# Learned estimates of DFT results for possibly hypothetical materials (not first-principles results)

compound & space group & case & method & result \\
\hline
BaSr2O3 & Fddd & - & ML-r²SCAN & vibrational zero-point energy 37.2 meV atom⁻¹ \\
Co18Ni14IrRh8Ag2 & R-3m & - & ML-r²SCAN & E(lowest non-FM order) − E(FM) 28 meV per magnetic atom \\
GaZr$_3$S$_3$ (gallium zirconium sulfide) & P2$_1$/m & - & ML-r²SCAN & reflectance at a wavelength of 633 nm 44.9 % \\
InSbO$_4$ & Cmcm & - & ML-r²SCAN & bulk modulus B 127 GPa \\
FeCo$_2$PtO$_6$ (iron cobalt platinum oxide) & Cmmm & - & ML-r²SCAN & Debye temperature from the mean phonon frequency 735 K \\
La$_3$Ga$_5$O$_{12}$ (lanthanum gallium oxide) & Ia-3d & - & ML-r²SCAN & ionic contribution to the dielectric constant 9.9 \\
CuNbO$_4$ (copper niobium oxide) & P-1 & - & ML-r²SCAN & largest site-resolved magnetic moment 0.72 μB \\
Sc$_6$Pt$_7$Al$_{16}$ intermetallic & Fm-3m & - & ML-r²SCAN & universal elastic anisotropy index 0.224 \\
erniggliite (SnTl$_2$As$_2$S$_6$) & - & - & ML-r2SCAN+rVV10 shifted to the HSE06 gap & long-wavelength refractive index 2.80 \\
MgRu3Ga4 & P4/mmm & - & ML-r²SCAN & imaginary part of the dielectric constant due to interband transitions at 0.75 eV 24.6 \\
Zr$_9$Mn$_9$Ge$_6$Ir$_2$Pt & R3m & - & ML-r²SCAN & imaginary part of the dielectric constant due to interband transitions at 3 eV 16.1 \\
VAsSe$_4$ & C2/m & - & ML-r2SCAN+rVV10 & spontaneous magnetization 0.049 T \\
La$_{21}$Y$_3$Ge$_4$Pd$_7$Au$_{30}$ & P-4 & - & ML-r²SCAN & Debye-averaged speed of sound 1.57 km s⁻¹ \\
Y2Al3GaRhAu & Amm2 & - & ML-r²SCAN & stiffness coefficient c$_{13}$ 65 GPa \\
Sr$_2$Mg$_5$Cu$_5$ intermetallic & Pmmm & - & ML-r²SCAN & ε″(633 nm) 7.2 \\
CsMn$_2$CuSe$_4$ (cesium manganese copper selenide) & I4/mcm & - & ML-r2SCAN+rVV10 & imaginary part of the dielectric constant due to interband transitions at 3 eV 3.20 \\
Ba2LaRu4In3 & P-4m2 & - & ML-r²SCAN & α$_s$ (opaque sample) 44.8 % \\
C$_7$H$_{14}$ClNS$_2$Sn & P-1 & - & ML-r2SCAN+rVV10 shifted to the HSE06 gap & ideal PCE at 0.5 μm absorber thickness (direct transitions only) 0.0 % \\
Er$_2$GeO$_5$ & C2/c & at T = 300 K & ML-r²SCAN & off-diagonal contribution to lattice thermal conductivity in percent 14.4 \\
Zr$_3$ZnIn$_2$ intermetallic & P4/mmm & - & ML-r²SCAN & minimum unscreened plasma energy over polarizations 2.52 eV \\
La$_2$CuAuC (lanthanum copper gold carbide) & P4/n & - & ML-r²SCAN & bare conduction-electron plasma energy E$_p$ 4.02 eV \\
AgLaPd$_3$ intermetallic & C2/m & - & ML-r²SCAN & Fermi velocity v$_F$ (rms) 5.11 ×10⁵ m/s \\
Sr$_4$AlZn$_2$GePd$_{12}$ & C2 & - & ML-r²SCAN & real part ε$_1$ of the complex permittivity for 633 nm light -0.5 \\
Sc4Ir2Pt & P1 & - & ML-r²SCAN & ρ 9.6 g/cm³ \\
ScTbO$_2$S & P4mm & - & ML-r2SCAN shifted to the HSE06 gap & Abbe number (ν$_d$) 26.4 \\
CaYAgS3 & Cmcm & - & ML-r²SCAN & predicted rate of change of the minimum vertical gap with the natural logarithm of volume 0.44 eV \\
Pd$_6$Ag$_5$Al intermetallic & P-31m & - & ML-r²SCAN & real part ε$_1$ of the complex permittivity for 633 nm light -8.3 \\
CaNi(SeO3)2 & R-3 & at 300 K & ML-r2SCAN+U & lattice thermal conductivity κ$_L$ for 100 nm grains 2.65 W/(m·K) \\
PdF$_4$ (100) (Fdd2)/CuTe (001) (Pmmn) stack & - & - & ML-r2SCAN+rVV10 & minimum atom–atom distance between film and substrate 2.55 Å \\
Ni$_3$RhPd$_4$ intermetallic & C2 & - & ML-r²SCAN & Fermi velocity v$_F$ (rms) 3.49 ×10⁵ m/s \\
TiPd$_5$Au$_2$ intermetallic & Pbam & - & ML-r²SCAN & resistivity–mean free path product along the worst axis 25.0 ×10⁻¹⁶ Ω m² \\
Na$_3$NdBr$_6$ (sodium neodymium bromide) & R-3 & - & ML-r2SCAN + SOC & SOC-induced valence-band spin splitting 0.00 meV \\